ML estimates (not calculations)

NbMo2O3 (P4/mmm)
functional: ML-DFT (r2SCAN)
elastic tensor component C33: 480 GPa

O2TiNbN4 (P2/m, no. 10)
functional: ML-DFT (r2SCAN)
elastic tensor component C33: 306 GPa

TiFeCoAu (Cmcm)
functional: ML-DFT (r2SCAN)
elastic tensor component C33: 240 GPa

BaHfTi2O7 (C2)
functional: ML-DFT (r2SCAN)
elastic tensor component C33: 184 GPa

CdBe2Te3 (Cc, no. 9)
functional: ML-DFT (r2SCAN)
elastic tensor component C33: 101 GPa

Y2NiMnGa4 (Amm2, no. 38)
functional: ML-DFT (r2SCAN)
elastic tensor component C33: 164 GPa

Ba2Sr6Ca (C2/m)
functional: ML-DFT (r2SCAN)
elastic tensor component C33: 19 GPa

Y2SP (R-3m)
functional: ML-DFT (r2SCAN)
elastic tensor component C33: 152 GPa

SrLa2ThO6 (P2_1/c, no. 14)
functional: ML-DFT (r2SCAN)
elastic tensor component C33: 162 GPa

BaHf10InMoN11 (P-6m2, no. 187)
functional: ML-DFT (r2SCAN)
elastic tensor component C33: 334 GPa

RuRh6Ag2 (Fmmm)
functional: ML-DFT (r2SCAN)
elastic tensor component C33: 331 GPa

YZn4Ag5 (P-42m, no. 111)
functional: ML-DFT (r2SCAN)
elastic tensor component C33: 111 GPa

AsCuO3 (Pnma, no. 62)
functional: ML-r2SCAN+U
elastic tensor component C33: 78 GPa

TiMnP12Rh (P-31m, no. 162)
functional: ML-DFT (r2SCAN)
elastic tensor component C33: 245 GPa

PO (R-3m, no. 166)
functional: ML-DFT (r2SCAN)
elastic tensor component C33: 40 GPa

TaAs6Al (Amm2, no. 38)
functional: ML-DFT (r2SCAN)
elastic tensor component C33: 145 GPa